Machine-learning estimates, not calculations

Within ML-estimated r²SCAN+rVV10, Au(100) on CsO(011) (remark: this method failed a lab check: work of separation) is found to have a work of separation (WoS) of 0.55 J m-2. LiPd(0001) on Sc2O2S(0001) was studied in ML-estimated r²SCAN+rVV10 (remark: this method failed a lab check: work of separation), where its work of separation (WoS) equals 1.27 J m-2. Within ML-estimated r²SCAN+rVV10, TmAu(110) on Cu2ZnSiTe4(110) (remark: this method failed a lab check: work of separation) is found to have a work of separation (WoS) of 1.58 J m-2. Mo3Te4(10-11) on CaPtO3(001) was studied in ML-estimated r²SCAN+rVV10 (remark: this method failed a lab check: work of separation), where its work of separation (WoS) equals 1.04 J m-2. Within ML-estimated r²SCAN+rVV10, I4/mcm Mo2B(101) on Fd-3m LuRh2(111) is found to have a work of separation (WoS) of 4.63 J m-2. Ta2Se3(10-1) on Ta3Al2C(100) was studied in ML-estimated r²SCAN+rVV10, where its work of separation (WoS) equals 1.61 J m-2. Within ML-estimated r²SCAN+rVV10, P-6m2 TaN(10-10) on Fd-3m LaNi2(110) is found to have a work of separation (WoS) of 2.81 J m-2. Within ML-estimated r²SCAN+rVV10, DyH2(111) on cubic C(100) (remark: this method failed a lab check: work of separation) is found to have a work of separation (WoS) of 3.77 J m-2. FeRh(110) on Nb2GaC(0001) was studied in ML-estimated r²SCAN+rVV10, where its work of separation (WoS) equals 4.69 J m-2. CaHI(001) on Ba2SnO4(001) was studied in ML-estimated r²SCAN+rVV10, where its work of separation (WoS) equals 0.26 J m-2. Ce(001) on Mo2N(100) (anti-anatase structure) was studied in ML-estimated r²SCAN+rVV10 (remark: this method has passed no lab check, and failed one on pairs that react), where its interfacial cleavage energy equals 3.24 J m-2. Within ML-estimated r²SCAN+rVV10, Ac(110) on In(110) is found to have a work of separation (WoS) of 2.03 J m-2. Within ML-estimated r²SCAN+rVV10, P6/mmm NdGa2(10-12) on Fm-3m Al(111) is found to have a work of separation (WoS) of 1.9 J m-2. Within ML-estimated r²SCAN+rVV10, Pm-3m Sc3InN(100) on F-43m ScAuSn(100) (remark: this method failed a lab check: work of separation) is found to have a work of separation (WoS) of 2.38 J m-2. Within ML-estimated r²SCAN+rVV10, Nb3Al2C(100) on BaS3(001) (remark: this method failed a lab check: work of separation) is found to have a work of separation (WoS) of 3.01 J m-2. Sn(110) on BaTe3(101) was studied in ML-estimated r²SCAN+rVV10 (remark: this method failed a lab check: work of separation), where its work of separation (WoS) equals 0.57 J m-2. Within ML-estimated r²SCAN+rVV10, Cu(110) on VH2(111) is found to have a work of separation (WoS) of 2.41 J m-2. Within ML-estimated r²SCAN+rVV10, HoTl(110) on ZrW2(100) is found to have a work of separation (WoS) of 3.38 J m-2. Within ML-estimated r²SCAN+rVV10, TaN(10-10) (P-62m) on RbErS2(0001) (remark: this method failed a lab check: work of separation) is found to have a work of separation (WoS) of 0.44 J m-2. TiSe2(0001) on Zr(10-11) was studied in ML-estimated r²SCAN+rVV10, where its work of separation (WoS) equals 2.82 J m-2. IrGe(001) on ThN(100) was studied in ML-estimated r²SCAN+rVV10, where its work of separation (WoS) equals 2.74 J m-2. Within ML-estimated r²SCAN+rVV10, P42/mnm CrO2(110) on P-3m1 Mg3Sb2(10-11) (remark: this method failed a lab check: work of separation) is found to have a work of separation (WoS) of 1.24 J m-2. Within ML-estimated r²SCAN+rVV10, Pm-3m SrTiO3(110) on Fm-3m CaF2(110) is found to have a work of separation (WoS) of 0.92 J m-2. TaN(10-11) (P-62m) on TlAlF4(001) was studied in ML-estimated r²SCAN+rVV10 (remark: this method failed a lab check: work of separation), where its work of separation (WoS) equals 0.5 J m-2. V(110) on Sr-ended SrMoO3(001) (cubic perovskite structure) was studied in ML-estimated r²SCAN+rVV10 (remark: this method has passed no lab check, and failed one on pairs that react), where its interfacial cleavage energy equals 1.79 J m-2. Within ML-estimated r²SCAN+rVV10, F-43m YNiSb(100) on Cmce KO(110) is found to have a work of separation (WoS) of 0.93 J m-2. SrGa2Te4(010) on Nd2O2S(0001) was studied in ML-estimated r²SCAN+rVV10, where its work of separation (WoS) equals 0.51 J m-2. Within ML-estimated r²SCAN+rVV10, TiN(001) on LaInO3(010) (orthorhombic perovskite structure) (remark: this method failed a lab check: a work of adhesion's change between two substrates) is found to have an interfacial cleavage energy of 2.54 J m-2. BaAg5(0001) on LiCoO2(0001) was studied in ML-estimated r²SCAN+rVV10 (remark: this method failed a lab check: work of separation), where its work of separation (WoS) equals 1.26 J m-2. MgPd(111) on ZrNi3(0001) was studied in ML-estimated r²SCAN+rVV10, where its work of separation (WoS) equals 3.15 J m-2. P63/mmc CrSb(0001) on Fm-3m PbS(110) was studied in ML-estimated r²SCAN+rVV10 (remark: this method failed a lab check: work of separation), where its work of separation (WoS) equals 1.18 J m-2. P-6m2 NbN(10-10) on P63/mmc Be(0001) was studied in ML-estimated r²SCAN+rVV10, where its work of separation (WoS) equals 2.2 J m-2.